Learned estimates of DFT results for materials that may not exist

Formula, Space group, Method, Remark, Estimated E_gap with SO coupling [eV]
Y2MnIn4Si2O15, P-1, ML-r²SCAN, -, 2.0
tetragonal Y₃Pd₂, "I4/mmm, No. 139", ML-r²SCAN, -, 0.0
KCu2S4, Cm, ML-r²SCAN+rVV10, -, 0.2
Er2Al12Tl2CoRh3, P63/mmc, ML-r²SCAN, 4f levels left out, 0.0
orthorhombic Rb₃NaCrO₅, "Cmc2₁, No. 36", ML-HSE06, -, 3.0
tetragonal Mg₄ZnGa₃, "P4/mmm, No. 123", ML-r²SCAN, -, 0.0
MgAgAs-type LuAuSn, -, ML-r²SCAN, -, 0.0
Y12V10InAg, Immm, ML-r²SCAN, -, 0.0
rhombohedral CaLa₂ThO₆, "R3̄, No. 148", ML-HSE06, -, 5.8
BaCd2WN4, I-42m, ML-HSE06, -, 2.2
tetragonal Mn₂SeI₆, "I4/m, No. 87", ML-r²SCAN+rVV10, -, 0.8
rhombohedral Ta₂SbSe₇S₃, "R3m, No. 160", ML-HSE06, -, 0.0
rhombohedral Ag₄Pb₃O₈, "R3̄m, No. 166", ML-r²SCAN+rVV10, -, 0.0
orthorhombic Ca₅Ga₆O₁₄, "Cmc2₁, No. 36", ML-HSE06, -, 4.8
TbNi2Sn2, P4/nmm, ML-r²SCAN, 4f levels left out, 0.0
orthorhombic RaSi₂O₂N₂, "Pbcn, No. 60", ML-HSE06, -, 4.3
tetragonal Ca₃Zr₂Ir₃, "P4₃22, No. 95", ML-r²SCAN, -, 0.0
orthorhombic K₁₅LiGe₄S₁₂O₄, "F222, No. 22", ML-HSE06, -, 3.7
orthorhombic La₂UO₆, "Immm, No. 71", ML-HSE06, -, 3.1
C8H14CdCl2F6O4, P-1, ML-HSE06, -, 6.1
tetragonal Sr₁₅Li₇Ca₁₀N₈, "P4/mmm, No. 123", ML-r²SCAN+rVV10, -, 0.0
orthorhombic CsKLi₂Sc₂I₁₀, "Ibam, No. 72", ML-HSE06, -, 2.9
hexagonal Al₆PtAu₂, "P6̄2m, No. 189", ML-r²SCAN, -, 0.0
triclinic BaCaCdAs₂, "P1̄, No. 2", ML-r²SCAN+rVV10, -, 1.1